ML-r²SCAN+rVV10 shifted to the HSE06 gap predicts that C12H14AgN3O3S (space group Pc) has an onset of direct absorption at 10 per μm of 3.7 eV.
ML-r²SCAN+rVV10 shifted to the HSE06 gap gives RbPSeGe (space group P-1) an onset of direct absorption at 10 per μm of 3.0 eV.
ML-r²SCAN+U+rVV10 shifted to the HSE06 gap predicts that Tl3CoBr5 (space group I4/mcm) has an onset of direct absorption at 10 per μm of 3.8 eV.
ML-r²SCAN shifted to the HSE06 gap + spin-orbit coupling predicts that Ce3Y3Tl10Si2S18 (space group P3m1) has an onset of direct absorption at 10 per μm of 4.0 eV.
ML-r²SCAN shifted to the HSE06 gap + spin-orbit coupling gives TlNa2SbF6 (space group Fddd) an onset of direct absorption at 10 per μm of 5.1 eV.
ML-r²SCAN+rVV10 shifted to the HSE06 gap predicts that Tl2LiNp3S8 (space group P1) has an onset of direct absorption at 10 per μm of 1.8 eV.
ML-r²SCAN shifted to the HSE06 gap predicts that MgSc2AlInGaF15 (space group P312) has an onset of direct absorption at 10 per μm of 5.9 eV.
ML-r²SCAN shifted to the HSE06 gap gives Ra2NdSc2SbMoO12 (space group P21/c) an onset of direct absorption at 10 per μm of 4.2 eV.
ML-r²SCAN+rVV10 shifted to the HSE06 gap predicts that Tl3Sb2BiSe6 (space group C2/m) has an onset of direct absorption at 10 per μm of 1.6 eV.
ML-r²SCAN shifted to the HSE06 gap gives ZrTaBPRhO9 (space group P3121) an onset of direct absorption at 10 per μm of 3.6 eV.
ML-r²SCAN shifted to the HSE06 gap predicts that KTl7Zn8Cr8F48 (space group Imma) has an onset of direct absorption at 10 per μm of 5.8 eV.
ML-r²SCAN+U shifted to the HSE06 gap predicts that Rb4PuF10 (space group C2/m) has an onset of direct absorption at 10 per μm of 5.1 eV.
ML-r²SCAN+rVV10 shifted to the HSE06 gap gives UIHF (space group R3m) an onset of direct absorption at 10 per μm of 2.6 eV.
ML-r²SCAN+rVV10 shifted to the HSE06 gap gives Pb2US4I (space group C2/m) an onset of direct absorption at 10 per μm of 2.5 eV.
ML-r²SCAN shifted to the HSE06 gap + spin-orbit coupling gives RaBiSe2F (space group P4/nmm) an onset of direct absorption at 10 per μm of 1.1 eV.
ML-r²SCAN shifted to the HSE06 gap + spin-orbit coupling gives Ge4TeO3 (space group R3m) an onset of direct absorption at 10 per μm of 2.0 eV.
ML-r²SCAN+rVV10 shifted to the HSE06 gap gives Cs2PuNp2S6 (space group C2/m) an onset of direct absorption at 10 per μm of 1.3 eV.
ML-r²SCAN+rVV10 shifted to the HSE06 gap gives C15H18Cl2O4Se (space group P-1) an onset of direct absorption at 10 per μm of 4.6 eV.
ML-r²SCAN shifted to the HSE06 gap predicts that NaPtIO6 (space group P-62m) has an onset of direct absorption at 10 per μm of 4.3 eV.
ML-r²SCAN+U shifted to the HSE06 gap predicts that MgMnF6 (space group Cmc21) has an onset of direct absorption at 10 per μm of 5.4 eV.
ML-r²SCAN+rVV10 shifted to the HSE06 gap gives CsTlSe2 (space group C2/c) an onset of direct absorption at 10 per μm of 2.6 eV.
ML-r²SCAN+U shifted to the HSE06 gap predicts that NbZrO4 (space group P2/c) has an onset of direct absorption at 10 per μm of 1.9 eV.
ML-r²SCAN+U shifted to the HSE06 gap gives elpasolite Cs2LiCeBr6 an onset of direct absorption at 10 per μm of 6.9 eV.
ML-r²SCAN+rVV10 shifted to the HSE06 gap predicts that C12H8N2O4Pd (space group P21/c) has an onset of direct absorption at 10 per μm of 4.0 eV.
ML-r²SCAN+rVV10 shifted to the HSE06 gap predicts that Be4In8TeSe12O3 (space group P1) has an onset of direct absorption at 10 per μm of 2.9 eV.
ML-r²SCAN shifted to the HSE06 gap predicts that zinc nitride fluoride (space group I-42d) has an onset of direct absorption at 10 per μm of 3.8 eV.
ML-r²SCAN+rVV10 shifted to the HSE06 gap gives K2RhOCl5 (space group Cmcm) an onset of direct absorption at 10 per μm of 2.9 eV.
ML-r²SCAN shifted to the HSE06 gap predicts that AgZn2BO4 (space group I-4) has an onset of direct absorption at 10 per μm of 4.4 eV.
ML-r²SCAN+U shifted to the HSE06 gap gives BaSc3Cr9O19 (space group P63mc) an onset of direct absorption at 10 per μm of 4.6 eV.
ML-r²SCAN+rVV10 shifted to the HSE06 gap gives Na3Sr2PaSe6 (space group C2/m) an onset of direct absorption at 10 per μm of 3.2 eV.
ML-r²SCAN+U shifted to the HSE06 gap gives Sr6Co3BiO12 (space group P1) an onset of direct absorption at 10 per μm of 2.8 eV.
ML-r²SCAN shifted to the HSE06 gap predicts that LaDyBeMoO6 (space group P-1) has an onset of direct absorption at 10 per μm of 2.8 eV.